Estimated by a model fitted to DFT

TbAs(100) [Fm3̄m]/Gd₃BiO₃(201̄) [C2/m] junction / estimated r2SCAN+rVV10 (remark: this method failed a lab check: work of separation) / work of separation 1.02 J/m²
Cd(0001) [P6₃/mmc]/Sc₅Si₃(101̄0) [P6₃/mcm] junction / estimated r2SCAN+rVV10 / work of separation 2.11 J/m²